Learned estimates of DFT results for known or invented materials (not first-principles results)

With ML-r²SCAN, we obtain for RuW on amorphous ZrO2 (remark: a learned potential made the glass; this method failed a lab check) an effective work function of 4.21 eV. Calculations on amorphous La65Ni28Co7 with ML-r²SCAN (remark: a learned potential made the glass) yield a formation energy of -0.10 eV/atom. Calculations on the Ca(La) defect in Li3La4ZnSbO4Te3 in #8 with an ML model of the study of a defect (r²SCAN, against HSE06's band edges) (remark: further charges may be stable) yield a defect's formation energy in mid-gap, under the growth that favours it of -0.13 eV. With ML-r²SCAN+U, we obtain for the (0001) surface plane of NiGaO(PO4) in #160 (from the bulk band edges) an ionization energy of 7.11 eV. With ML-HSE06, we obtain for the Ni(Li) defect in Li4CaP2 in #166 (remark: further charges may be stable) a transition level above valence band (+1/0) of 0.58 eV. With ML-r²SCAN+rVV10 with HSE06 band edges, we obtain for the Se(P) defect in Ba3Sn2P4 in #14 (in the growth that favours it most) (remark: further charges may be stable) a formation energy with Fermi level in mid gap of 0.49 eV. Calculations on CaIrGaSn in #38 with ML-r²SCAN yield a formation energy of -0.63 eV/atom. Calculations on Si10H10AuF6N4PSe in P21212 with ML-r²SCAN+rVV10 yield a hole mass of 2.10 m_e. Calculations on Ba63P in #42 with ML-PBEsol yield a shear modulus of 5.5 GPa. With ML-HSE06 on a learned potential's paths, we obtain for Ca vacancy diffusion in Ca4CoPt3O8 in #9 (ion charge: 2, path: the easiest) a migration barrier of 0.94 eV. Calculations on Li2Te2Pt5 in P1 with ML-r²SCAN+rVV10 yield a formation energy of -0.43 eV/atom. With ML-HSE06, we obtain for melt-quenched amorphous magnesium scandium lanthanum silicon oxide (Sc/(Mg+Sc+La+Si) = 0.34, La/(Mg+Sc+La+Si) = 0.12, Si/(Mg+Sc+La+Si) = 0.1) (remark: a learned potential made the glass) a predicted gap with tail states of 5.06 eV. With ML-r²SCAN, we obtain for an amorphous SiO2–HfO2 dielectric stack whose Ge–Li–O interlayer contains 3.6×10¹⁴ cations per square centimetre (50% Ge and 50% Li) (remark: a learned potential made the glass; this method failed a lab check; the HfO2 is largely crystalline) a threshold shift of -0.546 V. With ML-r²SCAN, we obtain for melt-quenched amorphous silicon aluminum lanthanum oxide (Al/(Si+Al+La) = 0.45, La/(Si+Al+La) = 0.07) (remark: a learned potential made the glass) a predicted gap with tail states of 4.29 eV. With ML-r²SCAN+rVV10, we obtain for melt-quenched amorphous Te-Sb-Zn-S (8 at.% Sb, 4 at.% Zn and 4 at.% S, balance Te) (remark: a learned potential made the glass) a density of 5.68 g/cm³. Calculations on melt-quenched amorphous Si-H-Zr (22 at.% H and 8 at.% Zr, balance Si, density 1.970 g/cm³) with ML-r²SCAN+rVV10 (remark: a learned potential made the glass) yield a formation energy of 0.10 eV/atom. With ML-r²SCAN, we obtain for the (011) surface plane of MgFeIr in #74 a work function of 3.43 eV. Calculations on Ba2CeS4 in #55 with ML-r²SCAN+rVV10 yield a hole mass of 2.23 m_e. Calculations on Ba3Au on a-HfO2 with ML-r²SCAN (remark: a learned potential made the glass) yield a unrelaxed work of separation of 2.20 J/m². With ML-r²SCAN+rVV10 with HSE06 band edges, we obtain for the TaSe2/1L InSe junction (remark: this method failed a lab check) an electron barrier of 1.41 eV. With ML-r²SCAN+U, we obtain for SrCu2(BO3)2 in #121 (remark: without LO-TO splitting) a highest zone-center phonon frequency of 1343 cm-1. With ML-r²SCAN, we obtain for the (010) surface plane of TbFeGe2 in #63 a surface energy of 1.18 J/m2. Calculations on a film of Ni(111) on LiTaO3(10−10) (lithium niobate structure) with ML-r²SCAN+rVV10 with HSE06 band edges yield an electron barrier of 1.57 eV. Calculations on melt-quenched amorphous Si-Te-O (cation ratio Si:Te = 62:38) with ML-r²SCAN (remark: a learned potential made the glass) yield a static dielectric constant of 8.1. With ML-r²SCAN, we obtain for NbNi4 in #74 a plasma frequency of 2.59 eV. Calculations on melt-quenched amorphous SiGeON (34.4 at.% Si, 3.8 at.% Ge, 32.1 at.% O and 29.6 at.% N) with ML-r²SCAN+rVV10 (remark: a learned potential made the glass) yield a Young's modulus of 151 GPa. With ML-HSE06, we obtain for Sc2GeAs in #63 a predicted band gap of 0.00 eV. With ML-r²SCAN, we obtain for a dilute Ba solute in Ga in Fm-3m a heat of solution from its element of 1.36 eV. Calculations on the Ag(Cu) defect in CuSi2P3 in #9 (in the growth that favours it most) with ML-r²SCAN with HSE06 band edges (remark: further charges may be stable) yield a formation energy with Fermi level in mid gap of 0.46 eV. With ML-r²SCAN, we obtain for La3YAl8Ag4 in #11 a formation energy of -0.44 eV/atom. Calculations on a neutral S vacancy in Ba9Li16Pu3Zr4S32 in P-31c (S-rich) with ML-r²SCAN yield a formation energy of 1.38 eV. Calculations on the TaOS2 bilayer with ML-r²SCAN+rVV10 (remark: this method failed a lab check) yield a work of separation of 0.315 J/m².